Machine-learning estimates, not calculations

- monoclinic hafnium oxide (P21/c, No. 14), Ta–W defect pair (Ta_Hf–W_Hf): estimated HSE06 (remark: shallow levels aren't counted) (1−/2−) double acceptor level above the valence band 5.34 eV
- tetragonal zirconia, interstitial Ni (Ni_i) diffusion, q=+1: ML-predicted HSE06 migration barrier 1.86 eV
- 4H-silicon carbide, interstitial vanadium diffusion, q=+1: surrogate r2SCAN migration barrier 2.87 eV
- β-silicon nitride, In–Nb defect pair (In_Si–Nb_Si): ML-estimated HSE06 E_b (Fermi level in the middle of the gap, positive means attraction) 0.69 eV
- fluorite-type calcium fluoride, interstitial Ta (Ta_i) diffusion, q=+2: surrogate HSE06 migration barrier 2.31 eV
- molybdenite (molybdenum disulfide) (P63/mmc, No. 194), C–Sr defect pair (C_S–Sr_Mo): ML-predicted HSE06 (remark: shallow levels aren't counted) (0/1−) acceptor level below the conduction band 0.79 eV
- beta-Ga2O3 (C2/m), interstitial Cu next to interstitial Cu: ML-estimated HSE06 E_b (Fermi level in the middle of the gap, positive means attraction) -0.02 eV
- hexagonal lanthanum oxide (P-3m1, No. 164), Ca–H defect pair (Ca_La–H_i): surrogate HSE06 E_b (Ca_La⁰ + H_i¹⁺ -> (Ca_La-H_i)¹⁺, positive means attraction) 0.38 eV
- Al2O3 (R-3c), Nb migration by the vacancy mechanism, corundum, on Al's site, paired with a vacancy of Al, charge -1: ML-predicted r2SCAN migration barrier 2.74 eV
- AlN (aluminum nitride), Ga–Ta defect pair (Ga_Al–Ta_Al): ML-estimated HSE06 E_b (neutral defects, positive means attraction) 0.07 eV
- GaN (gallium nitride), Si–Cu defect pair (Si_Ga–Cu_i): ML-estimated HSE06 (remark: shallow levels aren't counted) (2+/0) transition level above the valence band 2.55 eV
- Si (silicon), S–Li defect pair (S_Si–Li_i): ML-HSE06 E_b (Fermi level at the valence band maximum, positive means attraction) -0.7 eV
- Si2N2O (Cmc21), C on N's site next to Sr on Si's site: surrogate HSE06 E_b (Fermi level in the middle of the gap, positive means attraction) -0.63 eV
- HfSiO4 (hafnium silicate) (I41/amd, No. 141), Lu–Zn defect pair (Lu_Hf–Zn_Hf): estimated HSE06 (remark: shallow levels aren't counted) (0/1−) acceptor level above the valence band 0.69 eV
- wurtzite beryllium oxide, Li–F defect pair (Li_Be–F_i): ML-estimated HSE06 E_b (Fermi level at the conduction band minimum, positive means attraction) -1.18 eV
- cubic diamond (carbon), P–H defect pair (P_C–H_i): estimated HSE06 (remark: shallow levels aren't counted) (2+/1+) double donor level above the valence band 0.53 eV
- bixbyite indium oxide, interstitial Ge (Ge_i) diffusion, q=0: surrogate r2SCAN migration barrier 1.06 eV
- hexagonal germanium dioxide, Mo–Y defect pair (Mo_Ge–Y_Ge): estimated HSE06 E_b (Mo_Ge¹⁺ + Y_Ge¹⁻ -> (Mo_Ge-Y_Ge)⁰, positive means attraction) 1.15 eV
- rutile tin dioxide, interstitial Re (Re_i) diffusion, q=+5: ML-r2SCAN migration barrier 1.58 eV
- zinc-blende Si0.5Ge0.5 (F-43m, No. 216), Fe–Cr defect pair (Fe_Si–Cr_i), ordered alloy structure: surrogate HSE06 E_b (neutral defects, positive means attraction) 0.63 eV
- antiferrodistortive strontium titanate, Zr–H defect pair (Zr_Sr–H_i): ML-HSE06 (remark: shallow levels aren't counted) (3+/1+) transition level above the valence band 3.22 eV
- ZnO (P63mc), Y migration by the vacancy mechanism, wurtzite, on Zn's site, paired with a vacancy of Zn, charge -1: surrogate HSE06 migration barrier 1.37 eV
- ZnTe (zinc telluride), interstitial Si (Si_i) diffusion, q=-2: surrogate r2SCAN migration barrier 0.88 eV
- bulk 2H-tungsten disulfide, interstitial Se (Se_i) diffusion, q=0: surrogate HSE06 migration barrier 0.91 eV